Estimated by a model fitted to DFT

P6222 TaGe2(10-10) on R-3m KErS2(10-14) was studied in ML-estimated r²SCAN+rVV10 (remark: this method failed a lab check: work of separation), where its interfacial work of separation equals 1.12 J/m².
Within ML-estimated r²SCAN+rVV10, the ThNi2(10-11) [P6/mmm]/YZn(110) [Pm-3m] interface is found to have an interfacial work of separation of 2.63 J/m².